A fitted model's guesses for real and hypothetical materials (not calculations):

## Zr2TlBiC2O11 (C2/c), neutral Bi vacancy, Bi-rich
ML-r2SCAN results
defect formation energy: 7.3 eV

## orthorhombic Sr3GeO(010) with an antiperovskite Ti3AlN(100) overlayer
ML-r2SCAN+rVV10 with HSE06 band edges results
remark: this method failed a lab check
electron barrier: 0.7 eV

## yttrium scandium gallium telluride (Y7ScGa8Te24) (Cc, #9)
ML-r2SCAN results
mean lattice thermal conductivity with one isotope of each element at 300 K by the Boltzmann equation in r2SCAN: 0.7 W/(m K)

## tetraarsenic hexoxide (Fd-3m, #227), (111) face
ML-r2SCAN results
ionization energy: 6.5 eV